# Estimates from a network trained on simulations for materials that may not exist

At the ML-DD-RSH-CAM level, the oxygen vacancy in NdBO$_3$ (neodymium orthoborate) [P$\bar{3}$1m] (remark: further charges may be stable; 4f levels left out) shows a transition level above valence band (0/-1) of 6.82 eV.
At the ML-r2SCAN with HSE06 band edges level, a substitutional zirconium impurity at the yttrium site in YScO$_3$ (yttrium scandate) [P6$_3$cm] (remark: further charges may be stable) shows a transition level above valence band (0/-1) of 4.74 eV.
According to ML-r2SCAN with HSE06 band edges, Fe on Zn's site in Zn3O(MoO4)2 [P21/m] (remark: further charges may be stable) has a transition level above valence band (0/-1) of 4.24 eV.
According to ML-hybrid DFT (HSE06), an interstitial copper atom in zincblende boron nitride (remark: further charges may be stable) has a transition level above valence band (0/-1) of 5.08 eV.
At the ML-hybrid DFT (HSE06) level, a substitutional lithium impurity at the mercury site in Mg$_2$HgTe$_3$ (magnesium mercury telluride) [Cc] (remark: further charges may be stable) shows a transition level above valence band (0/-1) of 0.17 eV.
At the ML-hybrid DFT (HSE06) level, a substitutional bromine impurity at the oxygen site in Ti$_3$Sn$_7$O$_{20}$ (titanium tin oxide) [Cmmm] (remark: further charges may be stable) shows a transition level above valence band (0/-1) of 3.73 eV.
At the ML-r2SCAN+rVV10 with HSE06 band edges level, a substitutional lead impurity at the bismuth site in BiScTe$_3$ (bismuth scandium telluride) [R3m] (remark: further charges may be stable) shows a transition level above valence band (0/-1) of 0.00 eV.
According to ML-hybrid DFT (HSE06), a substitutional aluminum impurity at the tin site in In$_4$Sn$_3$O$_{12}$ (indium tin oxide) [P1] (remark: further charges may be stable) has a transition level above valence band (0/-1) of 1.10 eV.
At the ML-r2SCAN with HSE06 band edges level, S on As's site in CaGeAs2 [I-42d] (remark: further charges may be stable) shows a transition level above valence band (0/-1) of 0.67 eV.
According to ML-DD-RSH-CAM, interstitial P in InP [F-43m] (remark: further charges may be stable) has a transition level above valence band (0/-1) of 1.25 eV.
At the ML-r2SCAN with HSE06 band edges level, the lithium vacancy in Li$_4$Sb$_3$VO$_{12}$ [R3] (remark: further charges may be stable) shows a transition level above valence band (0/-1) of 1.25 eV.
At the ML-r2SCAN with HSE06 band edges level, an oxygen-on-fluorine antisite in Ba$_2$TiO$_3$F$_2$ [P4/nmm] (remark: further charges may be stable) shows a transition level above valence band (0/-1) of 0.77 eV.
According to ML-r2SCAN+rVV10 with HSE06 band edges, a substitutional bismuth impurity at the lead site in ordered PbSe$_{0.25}$S$_{0.75}$ [R$\bar{3}$m] (remark: further charges may be stable) has a transition level above valence band (0/-1) of 0.81 eV.
At the ML-DD-RSH-CAM level, a substitutional beryllium impurity at the aluminum site in AlPS$_4$ (aluminum thiophosphate) [I222] (remark: further charges may be stable) shows a transition level above valence band (0/-1) of 1.44 eV.
At the ML-hybrid DFT (HSE06) level, Al on Sn's site in HfNiSn [F-43m] (remark: further charges may be stable) shows a transition level above valence band (0/-1) of 0.01 eV.
At the ML-DD-RSH-CAM level, an interstitial hydrogen atom in LiNbO$_2$ (lithium niobite) [R3m] (remark: further charges may be stable) shows a transition level above valence band (0/-1) of 2.14 eV.
At the ML-DD-RSH-CAM level, a lithium-on-antimony antisite in NaLi$_2$Sb (sodium lithium antimonide) [Fm$\bar{3}$m] (remark: further charges may be stable) shows a transition level above valence band (0/-1) of 0.83 eV.
At the ML-hybrid DFT (HSE06) level, a substitutional aluminum impurity at the germanium site in ordered BeGe$_{0.5}$Si$_{0.5}$P$_2$ [I$\bar{4}$] (remark: further charges may be stable) shows a transition level above valence band (0/-1) of 0.04 eV.
At the ML-DD-RSH-CAM level, a substitutional cobalt impurity at the sulfur site in TbAlSeS$_6$ [P$\bar{3}$1c] (remark: further charges may be stable; 4f levels left out) shows a transition level above valence band (0/-1) of 1.54 eV.
At the ML-r2SCAN with HSE06 band edges level, a substitutional phosphorus impurity at the sulfur site in ordered Mg$_{0.5}$Zn$_{0.5}$Se$_{0.5}$S$_{0.5}$ [R3m] (remark: further charges may be stable) shows a transition level above valence band (0/-1) of 0.91 eV.
According to ML-DD-RSH-CAM, a substitutional lithium impurity at the zinc site in ordered ZnSiSb$_{0.5}$As$_{1.5}$ [C2] (remark: further charges may be stable) has a transition level above valence band (0/-1) of 0.00 eV.
According to ML-DD-RSH-CAM, Mg on Ga's site in GaAl3N4 [P-43m] (remark: further charges may be stable) has a transition level above valence band (0/-1) of 1.40 eV.
At the ML-DD-RSH-CAM level, C on As's site in MgAs4 [P41212] (remark: further charges may be stable) shows a transition level above valence band (0/-1) of 0.53 eV.
At the ML-DD-RSH-CAM level, Al on Mg's site in Mg2TeSe [P3m1] (remark: further charges may be stable) shows a transition level above valence band (0/-1) of 3.33 eV.
According to ML-hybrid DFT (HSE06), a substitutional phosphorus impurity at the antimony site in Cs$_2$Rb$_3$CuSb$_2$ (cesium rubidium copper antimonide) [P$\bar{1}$] (remark: further charges may be stable) has a transition level above valence band (0/-1) of 1.60 eV.
At the ML-DD-RSH-CAM level, the potassium vacancy in SrK$_2$GeS$_4$ [P3$_2$21] (remark: further charges may be stable) shows a transition level above valence band (0/-1) of 1.24 eV.
At the ML-hybrid DFT (HSE06) level, Zn on Sn's site in Ba2Sn3O8 [C2/m] (remark: further charges may be stable) shows a transition level above valence band (0/-1) of 1.17 eV.
According to ML-r2SCAN+rVV10 with HSE06 band edges, a substitutional lithium impurity at the mercury site in ordered Mg$_{0.5}$Hg$_{0.5}$Te [I$\bar{4}$2d] (remark: further charges may be stable) has a transition level above valence band (0/-1) of 0.08 eV.
According to ML-hybrid DFT (HSE06), a substitutional nickel impurity at the zinc site in ZnS (zinc sulfide) [P6$_3$mc] (remark: further charges may be stable) has a transition level above valence band (0/-1) of 2.33 eV.
According to ML-r2SCAN+rVV10 with HSE06 band edges, a substitutional nitrogen impurity at the selenium site in AgMg$_2$InSe$_4$ (silver magnesium indium selenide) [Cm] (remark: further charges may be stable) has a transition level above valence band (0/-1) of 0.17 eV.
According to ML-hybrid DFT (HSE06), a substitutional niobium impurity at the hafnium site in HfSnO$_4$ (hafnium tin oxide) [Cmmm] (remark: further charges may be stable) has a transition level above valence band (0/-1) of 4.23 eV.
According to ML-hybrid DFT (HSE06), an oxygen-on-fluorine antisite in Pr$_5$Si$_2$O$_8$(SO$_3$)$_3$F [P$\bar{1}$] (remark: further charges may be stable; 4f levels left out) has a transition level above valence band (0/-1) of 1.20 eV.